According to ML-r2SCAN+rVV10, cubic HfRu(111) on top of triclinic Fe3Al2Si3(001) (remark: this method failed a lab check) has a W_sep of 4.92 J m-2.

At the ML-r2SCAN+rVV10 level, PdWSe4 [Pca21] shows a directionally averaged lattice thermal conductivity κl at room temperature for a monoisotopic composition (Peierls–Boltzmann equation, r2SCAN) of 9.5 W/m·K.

According to ML-r2SCAN, ScHfTaO6 [P42nm] has an optical dielectric constant of 4.66.

At the ML model of the study of a defect (r2SCAN, against HSE06's band edges) level, K_i in Si2BAs [I-42d] (remark: further charges may be stable) shows a formation energy of the defect with the Fermi level at mid-gap, under growth conditions that favour it of 6.70 eV.

According to ML-r2SCAN+rVV10, amorphous Hf23.7Al5.8Si4.8O65.7 (remark: a learned potential made the glass) has a volumetric mass density of 7.61 g/cm^3.

At the ML-r2SCAN with HSE06 band edges level, H_i in TiGeO4 [Cmmm] (defect formation energy minimized over growth conditions) (remark: further charges may be stable) shows a formation energy (EF = Eg/2) of -0.26 eV.

At the ML-r2SCAN level, largely disordered CuTi on amorphous HfO2 (remark: a learned potential made the glass; this method failed a lab check) shows a metal gate effective work function of 3.71 eV.

At the ML-HSE06 level, Zn10OF19 [Amm2] shows a predicted band gap of 2.99 eV.

According to ML-r2SCAN, Zn3NiTi2O9 [P3c1] (300 K) has a κL (isotopically pure) of 3.6 W/m·K.

At the ML-r2SCAN+rVV10 level, Na2MgAs2 [P4/mbm] (remark: without LO-TO splitting) shows a top zone-centre optical mode of 293 cm^-1.

At the ML-r2SCAN+rVV10 level, Ce(001) in contact with fluorite-structured CdF2(110) (remark: this method failed a lab check) shows a W_sep of 2.62 J m-2.

At the ML-HSE06 with spin–orbit coupling level, the junction between GaSb0.875As0.125 and InP0.9375As0.0625 on a (001) AlSb substrate (remark: this method failed a lab check) shows a conduction band offset ΔEc (positive if lower in GaAs0.125Sb0.875) of -0.24 eV.

According to ML-r2SCAN+rVV10 with HSE06 band edges, Ni(001) in contact with matlockite-structured LaOBr(001) has a Schottky barrier height for electrons of 1.42 eV.

At the ML-r2SCAN+rVV10 level, Pm-3m BaSnO3(110) on Fd-3m Ge(110) (remark: this method failed a lab check) shows a W_sep of 1.76 J m-2.

According to ML-r2SCAN+rVV10, orthorhombic InGaN2(110) [wurtzite (10-10)] on top of monoclinic Ca3V2O8(201) (remark: this method failed a lab check) has a W_sep of 1.30 J m-2.

According to ML-r2SCAN, a (100)-oriented surface of Zr4Ir3Re5 [Amm2] has a surface formation energy of 2.71 J m-2.